Estimates for ideal, clean interfaces

Q: What does surrogate r2SCAN+rVV10 give for a film of Sc5Si3 (10-10) on SrHg (100)?
A: The work of interfacial separation is 1.96 J/m^2.

Task: estimate the surrogate r2SCAN+rVV10 result for a film of YP (100) on Ni3S2 (10-11).
Answer: work of interfacial separation 1.79 J/m^2

Task: estimate the surrogate r2SCAN+rVV10 result for a film of NdScO3 (100) on Sr2Ta2O7 (010).
Answer: work of interfacial separation 1.29 J/m^2

Task: estimate the surrogate r2SCAN+rVV10 result for a film of Ni (110) on BeSe (111)A (remark: this method failed a lab check: work of separation).
Answer: work of interfacial separation 2.01 J/m^2

Task: estimate the surrogate r2SCAN+rVV10 result for a film of LaOBr (001) on PbS (100).
Answer: work of interfacial separation 0.39 J/m^2

Q: What does surrogate r2SCAN+rVV10 give for a film of Zr5Si3 (0001) on Ti2O (0001)?
A: The work of interfacial separation is 4.13 J/m^2.

Task: estimate the surrogate r2SCAN+rVV10 result for a film of Mo3Ga (110) on LaRh (010).
Answer: work of interfacial separation 2.87 J/m^2

Task: estimate the surrogate r2SCAN+rVV10 result for a film of CaZrO3 (100) on Cu3TaSe4 (110).
Answer: work of interfacial separation 0.94 J/m^2

Q: What does surrogate r2SCAN+rVV10 give for a film of W2C (111) on Os (0001)?
A: The work of interfacial separation is 5.06 J/m^2.

Q: What does surrogate r2SCAN+rVV10 give for a film of Li2O (111) on Ba3As2O8 (01-15)?
A: The work of interfacial separation is 0.62 J/m^2.

Q: What does surrogate r2SCAN+rVV10 give for a film of CoSn (0001) on YCu5 (0001)?
A: The work of interfacial separation is 3.42 J/m^2.

Q: What does surrogate r2SCAN+rVV10 give for a film of LaZn5 (10-10) on P (010) (remark: this method failed a lab check: work of separation)?
A: The work of interfacial separation is 1.36 J/m^2.

Task: estimate the surrogate r2SCAN+rVV10 result for a film of Cu (111) on TeO3 (0001) (remark: this method failed a lab check: work of separation).
Answer: work of interfacial separation 2.91 J/m^2

Q: What does surrogate r2SCAN+rVV10 give for a film of YSF (0001) on CaGeN2 (110)?
A: The work of interfacial separation is 1.36 J/m^2.

Task: estimate the surrogate r2SCAN+rVV10 result for a film of Zr2Ni (110) on Nb3B2 (111).
Answer: work of interfacial separation 4.64 J/m^2

Task: estimate the surrogate r2SCAN+rVV10 result for a film of hexagonal C (0001) on CuGaS2 (110) (remark: this method failed a lab check: work of separation).
Answer: work of interfacial separation 0.26 J/m^2

Q: What does surrogate r2SCAN+rVV10 give for a film of Co2Al9 (001) on ZrSi (010)?
A: The work of interfacial separation is 3.53 J/m^2.

Task: estimate the surrogate r2SCAN+rVV10 result for Pm-3m HoTl(100) on F-43m BeSe(110) (remark: this method failed a lab check: work of separation).
Answer: work of interfacial separation 1.32 J/m^2

Q: What does surrogate r2SCAN+rVV10 give for a film of YNi2 (111) on Ta2GaC (0001)?
A: The work of interfacial separation is 3.62 J/m^2.

Q: What does surrogate r2SCAN+rVV10 give for a film of Li (100) on Lu2Ti2O7 (110) (remark: this method failed a lab check: work of separation)?
A: The work of interfacial separation is 1.4 J/m^2.

Task: estimate the surrogate r2SCAN+rVV10 result for a film of TmMg (110) on Pt2Si (101).
Answer: work of interfacial separation 3.69 J/m^2

Task: estimate the surrogate r2SCAN+rVV10 result for a film of Nb (110) on MoB (001).
Answer: work of interfacial separation 5.11 J/m^2

Task: estimate the surrogate r2SCAN+rVV10 result for P-421m BaS3(100) on Fmmm Cs2P3(001).
Answer: work of interfacial separation 0.35 J/m^2

Task: estimate the surrogate r2SCAN+rVV10 result for a film of HgCdTe2 (112) [zincblende (110)] on CeO2 (111).
Answer: work of interfacial separation 0.33 J/m^2

Task: estimate the surrogate r2SCAN+rVV10 result for a film of FeCo (110) on Ti (0001).
Answer: work of interfacial separation 5.51 J/m^2

Q: What does surrogate r2SCAN+rVV10 give for a film of Sm2O2S (0001) on Sr2PdO3 (001)?
A: The work of interfacial separation is 1.1 J/m^2.

Task: estimate the surrogate r2SCAN+rVV10 result for a film of Ga2AsP (001) [zincblende (100)] on Ba2MgWO6 (100).
Answer: work of interfacial separation 1.54 J/m^2

Q: What does surrogate r2SCAN+rVV10 give for a film of ScRh3 (110) on PtCoO2 (0001)?
A: The work of interfacial separation is 5.2 J/m^2.

Task: estimate the surrogate r2SCAN+rVV10 result for a film of TaC (100) on BaAgSb (0001) (remark: this method failed a lab check: work of separation).
Answer: work of interfacial separation 0.57 J/m^2

Task: estimate the surrogate r2SCAN+rVV10 result for F-43m TiPtSn(110) on C2/m BiSe2(100).
Answer: work of interfacial separation 2.24 J/m^2

Task: estimate the surrogate r2SCAN+rVV10 result for R-3m Bi4Se3(0001) on I4/mcm Cr5B3(112).
Answer: work of interfacial separation 2.94 J/m^2

Task: estimate the surrogate r2SCAN+rVV10 result for a film of PdCu3 (100) on TaSb2 (10-1).
Answer: work of interfacial separation 2.03 J/m^2